Sc5Sn3/AlN(0001) Schottky junction; ML-DFT (r2SCAN); energy per unit interface area: 1.51 J/m²
Sr0.7Nb0.3O1.45 on top of 4H-SiC; ML-r2SCAN with hybrid band edges (remark: a learned potential made the glass; this method failed a lab check); conduction band offset (Sr0.7Nb0.3O1.45 relative to 4H-SiC): -0.35 eV
Na3Tl3EuCl8 [R-3m]; ML-r2SCAN+U+rVV10; electron effective mass: 0.52 m0
Cs3As2Cl9 [Pnma]; ML-r2SCAN+rVV10 (remark: without LO-TO splitting); top zone-centre optical mode: 318 cm⁻¹
NbRu(111) (P4/mmm)/CaCdTe2(100) (P-4m2) [zincblende (110)] interface; ML-r2SCAN+rVV10 with HSE06 band edges (remark: this method failed a lab check); E_c − E_F at the interface: 0.55 eV
ScPt3/InAlAs2(110) Schottky junction; ML-DFT (r2SCAN); energy per unit interface area: 0.52 J/m²
Ca2B2Ga [C2/m]; ML-DFT (r2SCAN); ω_p: 3.01 eV
I4/mmm ZrH2(101) on I-42d CuAlTe2(110); ML-r2SCAN+rVV10 (remark: this method failed a lab check); work per unit area to separate the interface into two free surfaces: 0.99 J/m²
TaIr4 [I4/m]; ML-DFT (r2SCAN); predicted bandgap energy: 0.00 eV
C12H18Sc2Cl6Te2 [C2/c], point defect V_H; ML-r2SCAN+rVV10 with HSE06 band edges (remark: further charges may be stable); trap level E_t − E_v (0/1+): 0.47 eV
TiRu(111) (Pm-3m)/InF3(01-12) (R-3c) interface; ML-r2SCAN+rVV10 with HSE06 band edges (remark: this method failed a lab check); E_c − E_F at the interface: 0.22 eV
PdSn4/BeTe(001) Schottky junction; ML-DFT (r2SCAN); energy per unit interface area: 0.54 J/m²
Zn4SiO6 [I-42d]; ML-DFT (r2SCAN); high-frequency dielectric constant ε_∞ (r2SCAN): 3.46
MgCu2/3C-SiC(100) Schottky junction; ML-DFT (r2SCAN); energy per unit interface area: 1.82 J/m²
Ag3RhHfO5 [Cc]; ML-DFT (r2SCAN); isotropic average of the lattice thermal conductivity tensor at 300 K without isotopic disorder (phonon Boltzmann equation, r2SCAN meta-GGA): 5.1 W m-1 K-1
YCu2 on diamond(001); ML-r2SCAN with HSE06 band edges (remark: this method failed a lab check); E_c − E_F at the interface: 4.33 eV
PdTe/GaAs(110) Schottky junction; ML-DFT (r2SCAN); energy per unit interface area: 0.61 J/m²
interface of InxAl1−xN (x = 0.25) with AlxGa1−xN (x = 0.125) on AlN(0001); ML-HSE06 with spin–orbit coupling (remark: this method failed a lab check); valence band offset (In0.25Al0.75N relative to Al0.125Ga0.875N): -0.06 eV
BeZn3S4 [P-43m], point defect V_S, in the growth that favours it most; ML-r2SCAN with HSE06 band edges (remark: further charges may be stable); E_form (E_F at midgap): 2.16 eV
C20H30Se [C2]; ML-DFT (r2SCAN); ε_inf: 2.69
interface of SrSnO3 with BaxSr1−xTiO3 (x = 0.5) on K0.5Ag0.5NbO3(001); an ML model of a dielectric-dependent hybrid with spin–orbit coupling (remark: this method failed a lab check); conduction band offset (Ba0.5Sr0.5TiO3 relative to SrSnO3): -0.26 eV
Ti(0001) on NaTaO3(010) (orthorhombic perovskite structure); ML-r2SCAN+rVV10 with HSE06 band edges; E_c − E_F at the interface: 0.07 eV
BaPdH2Cl8 [P-1]; ML-r2SCAN+rVV10; hole effective mass m_h*: 3.5 m0
Ca4SnP [P4/mmm]; ML-DFT (r2SCAN); ω_p: 2.48 eV
Zn(0001) in contact with YF3(001) (β-YF3 type); ML-r2SCAN+rVV10 (remark: this method failed a lab check); reversible work per unit area to separate the interface into two free surfaces: 0.44 J/m²
Y6SbS4 [Cmcm]; ML-r2SCAN+D4; shear modulus G: 40.1 GPa
LiAgPSe3 [Cc]; ML-hybrid DFT (HSE06); predicted bandgap energy: 2.26 eV
interface of InP1−xSbx (x = 0.875) with InxGa1−xSb (x = 0.5625) on In0.125Al0.875Sb(001); ML-HSE06 with spin–orbit coupling (remark: this method failed a lab check); valence band offset (InP0.125Sb0.875 relative to In0.5625Ga0.4375Sb): 0.01 eV
BeCuHgSe3 [Imm2], (301) surface; ML-RPBE; RPBE adsorption energy of H: -0.19 eV
Al2TaO5 [P3], (02-21) surface, from the bulk band edges; ML-r2SCAN+rVV10; E_vac − E_VBM: 4.15 eV
Ba7La4Sn3O16 [P21212]; ML-DFT (r2SCAN); total (electronic + ionic) dielectric constant: 25.7
amorphous Hf44Si31W25 oxide; ML-r2SCAN with HSE06's shift (remark: a learned potential made the glass; this method failed a lab check); predicted Tauc-plot optical bandgap: 4.36 eV